formula & space group & case & theory & electron affinity (EA) [eV] \\
\hline
CaGaF$_{5}$ & C2/c & (110) surface, from the bulk band edges & ML-HSE06 & 2.71 \\
FeAl$_{4}$O$_{7}$ & Cmcm & (111) surface, from the bulk band edges & ML-r2SCAN+U & 2.65 \\